ML-r2SCAN predicts that Gd2Mg3Pd2 (space group Cmmm) has an elastic constant (C12) of 50 GPa.

ML-r2SCAN predicts that PdSn7W8O32 (space group C2) has an elastic constant (C12) of 47 GPa.

ML-r2SCAN+rVV10 and r2SCAN predicts that TlCeP2S7 (space group P2_1/c) has an elastic constant (C12) of 17 GPa.

ML-r2SCAN gives Sr2In3Ge (space group Cm) an elastic constant (C12) of 31 GPa.

ML-r2SCAN gives YPtN (space group F-43m) an elastic constant (C12) of 112 GPa.

ML-r2SCAN gives LaMnGe (space group P4/nmm) an elastic constant (C12) of 30 GPa.

ML-r2SCAN+U and HSE06 predicts that RhP2Se7 (space group Fdd2) has an elastic constant (C12) of 13 GPa.

ML-r2SCAN+U gives HLaO2 (space group Pna2_1) an elastic constant (C12) of 64 GPa.